These calculated values have been blurred a little, so none is exact.

Within approximate DFT (r2SCAN), the segregation energy from bulk Si for N substituting for Ge or Si at the Si/Si0.75Ge0.25(001) interface (0.83·10¹⁴ at./cm²) (remark: another sort of site lies lower; the alloy is an ordered stand-in; a nearly equal site gives another shift) comes to about -0.14 eV.
The short answer is that the approximate hybrid DFT (HSE06) segregation energy from bulk Si for Ga substituting for Ge or Si at the Si0.5Ge0.5/Si(110) heterointerface (1.19·10¹⁴ at./cm²) (remark: the alloy is an ordered stand-in) is about -0.3 eV.
The predicted maximum saddle-point energy of jumps in which the solute moves for Si migration by the vacancy mechanism in Al2O3 (R-3c, corundum, on Al's site, paired with a vacancy of Al, charge -2), using approximate hybrid DFT (HSE06), is about 2.81 eV.
The entry for the Mg–W complex (MgIn–WIn) in c-In2O3 records the approximate hybrid DFT (HSE06) E_bind (neutral pair from neutral constituents, > 0 is attractive) as 3.31 eV.
The approximate r2SCAN with HSE06 band edges value of the Schottky barrier to the valence band for a Zr2Rh contact on InGaAs2(110) (remark: this method failed its lab check) is 0.6 eV.
When a bilayer with PtSeTe on top of MoSe2 is treated with approximate r2SCAN+rVV10 with HSE06 band edges, the CBM of the top layer relative to the bottom layer is about 0.4 eV.
Using approximate r2SCAN (VASP, relaxed), we find that the change in electron barrier height (ΔΦ_B,n) for a-Co0.50Si0.50/Si (contact sample 1, dopant: B_Si, plane 4, site 2, NN: 4 Si) is about 0.41 eV.
Approximate DFT (r2SCAN) | C on Si's site next to interstitial F in zinc-blende SiGe (F-43m, an ordered alloy) (remark: C_Si–F_i(+1) can rearrange into a lower defect; C_Si(0) can rearrange into a lower defect; F_i(+1) can rearrange into a lower defect; F_i can rearrange into a lower defect) | E_bind (C_Si^{0} + F_i^{+1} ⇌ (C_Si–F_i)^{+1}, > 0 is attractive) | 0.02 eV
Within the approximate HSE06 + spin-orbit coupling approximation, the change in electron barrier height (ΔΦ_B,n) for a-Ni0.50Si0.50/Si (contact sample 4, dopant: Sn_Si, plane 2, site 1, NN: 4 Si) takes the value about -0.04 eV.
Note on the Ga–Ga complex (GaSi–GaSi) in 4H-SiC: E_bind (neutral pair from neutral constituents, > 0 is attractive) with approximate hybrid DFT (HSE06) is about 0.2 eV.
In this work, the partitioning energy (bulk Si0.5Ge0.5 minus bulk Ge) for Se substituting for Ge or Si at the interface between Si0.5Ge0.5 and the Ge(001) substrate (1.55·10¹⁴ at./cm²) (remark: the alloy is an ordered stand-in) at the approximate DFT (r2SCAN) level is about -0.3 eV.
For the E_bind (neutral pair from neutral constituents, > 0 is attractive) for the La–Na complex (LaSr–NaSr) in tetragonal TiSrO3 (I4/mcm) (remark: sensitive to the host's soft mode; the perfect host can distort, which the reference lacks), the approximate hybrid DFT (HSE06) value is about 2.92 eV.
At the approximate DFT (r2SCAN) level, the metastable (-4/-3) CTL above the VBM for the F–P complex (FO–PSi) in zircon (ZrSiO4) (remark: some electrons of F_O–P_Si(-4) may be the host's own) is 4.98 eV.
Applied to C on O's site next to Ca on Zr's site in monoclinic ZrO2 (P21/c) (remark: the host may rearrange around Ca_Zr(0)), approximate hybrid DFT (HSE06) gives the E_bind (neutral pair from neutral constituents, > 0 is attractive) as 4.82 eV.
For interstitial copper at the interface of germanium grown on (001)-oriented silicon (0.84·10¹⁴ at./cm²) (remark: another sort of site lies lower), the segregation energy from bulk Ge at the approximate DFT (r2SCAN) level of theory is about -0.5 eV.
We report the approximate DFT (r2SCAN) segregation energy from bulk Ge for B_Ge at the GaAs/Ge(001) heterointerface (0.78·10¹⁴ at./cm²) as -0.10 eV.
